These calculated values have been blurred a little, so none is exact

According to approximate HSE06, the 1NN complex of Mg on the Hf sublattice with one N atom in place of a host O atom in baddeleyite-type HfO2 (remark: the host may rearrange around Mg_Hf–N_O(+5); Mg_Hf–N_O(+5) may not be converged; Mg_Hf–N_O(+3) has rearranged away from the named sites) has a position of the +5/+3 level above the VBM of 0.37 eV.

According to approximate HSE06, Cl at a site normally held by O with the Mg_Ga substitutional defect as its nearest neighbour in β-Ga2O3 has a position of the +1/0 level above the VBM of 0.89 eV.

According to approximate HSE06, sulfur replacing a nitrogen atom in w-AlN has a thermodynamic charge transition level (+1/0) from the valence band of 5.1 eV.

At the approximate HSE06 level, Si vacancy in SiGe, ordered as zinc blende (the real alloy is random) (remark: at or just beyond a band edge in HSE06) shows a transition level above valence band (+2/+1) of -0.04 eV.

According to approximate HSE06, the Ti_Al-Y_Al complex in alpha-Al2O3 has a transition level above valence band (-1/-2) of 8.08 eV.

At the approximate HSE06 level, the O vacancy in the first coordination shell of Sn at a site normally held by Si in α-quartz SiO2 in P3221 shows a transition level above valence band (0/-1) of 6.32 eV.

At the approximate HSE06 level, the C_Si substitutional defect adjacent to a single Au atom replacing Si in diamond cubic Si in Fd-3m (remark: at or just beyond a band edge in HSE06) shows a ε(-1/-2) − E_V of 0.73 eV.

At the approximate HSE06 level, C substituting for B immediately neighbouring substitutional Al on the B site in bulk hexagonal BN shows an energy of the 0/-1 transition above the valence band top of 4.77 eV.